A machine-learned model estimated all of the following values to approximate the stated functional; they are not calculations or measurements. Some random noise has been added.

In this work, the complex binding energy (isolated defects minus complex) for neutral defects for the complex formed by an interstitial Ru atom and substitutional F in α-germanium at the ML-HSE06 level is 2.3 eV.
The ML-HSE06 data give the binding energy Eb for neutral defects (energy released on pairing) for Cr on Si's site next to interstitial F in diamond cubic Si (Fd-3m) as 1.2 eV.
When Mo on Si's site next to Sb on Si's site in diamond cubic Si (Fd-3m) is treated with ML-HSE06, the pairing energy for neutral defects (positive if bound) is 1.28 eV.
Entry for interstitial Mn next to interstitial Mo in diamond-cubic Ge (Fd-3m): ML-HSE06 complex binding energy (isolated defects minus complex) for neutral defects = 1.9 eV.
Property: interstitial binding energy (relative to the existing neutral cluster and a distant neutral interstitial, positive if bound); system: the silver interstitial added to a vacancy decorated with three Mg on adjacent substitutional sites in diamond cubic silicon (Fd-3m); ML-HSE06 value: 3.01 eV.
Question: For the Cr_i–Be_Si center in zinc-blende Si0.5Ge0.5 (ordered alloy structure), what is the binding energy (positive = bound) for neutral defects in ML-HSE06? Answer: 2.0 eV.
Note that the ML-HSE06 incremental binding energy (separate cluster and interstitial minus the combined complex, all neutral) for a dopant-vacancy complex of composition Te2V in Si after capturing copper at an interstitial site is 2.43 eV.
With the ML-HSE06 functional, the overall binding energy for a cluster of one As and two Mg substituted next to a vacancy in diamond cubic Si (Fd-3m) (remark: all defects neutral) works out to about 5.9 eV.
The entry for the Cr$_\text{Ge}$–F$_\text{Si}$ center in zinc-blende SiGe (an ordered alloy) records the ML-HSE06 E$_{b}$ for neutral pair from neutral constituents (> 0 is attractive) as about 2.3 eV.
Our ML-HSE06 estimate of the binding energy (positive if they attract) (between neutral defects) for the Ca–Fe complex (Ca_Ge–Fe_i) in Ge is 2.1 eV.
Result for the Li_Si–P_Si pair in Si, ML-HSE06 level, E_bind (neutral defects, energy released on pairing): 2.2 eV.
With exchange and correlation described by ML-HSE06, the total association energy (energy released when the vacancy and all dopants come together, all species neutral) for a monovacancy with two As and one Ga substituted in its first shell in Si (silicon) is 5.17 eV.
The ML-HSE06 value of the interstitial detachment energy (cost of moving the added interstitial far from the cluster, all species neutral) for a single niobium interstitial bound to a monovacancy with two N substituted in its first shell in Si-I is 2.8 eV.
With exchange and correlation described by ML-HSE06, the pair binding energy (neutral defects, positive means attraction) for F on Si's site next to interstitial vanadium in zinc-blende SiGe (F-43m, an ordered alloy) is 2.08 eV.
The ML-HSE06 value of the pair binding energy for neutral defects (positive = bound) for Zn in an interstitial position neighboring substitutional Si in diamond-cubic germanium is 0.4 eV.
Evaluating the binding energy (neutral pair from neutral constituents, energy cost of separating the pair) for Cl on Si's site next to interstitial Cl in diamond cubic Si (Fd-3m) with ML-HSE06 gives 2.5 eV.
The ML-HSE06 data give the binding energy for neutral defects (> 0 is attractive) for Br on Si's site next to Y on Ge's site in zinc-blende SiGe (F-43m, an ordered alloy) as about 3.3 eV.
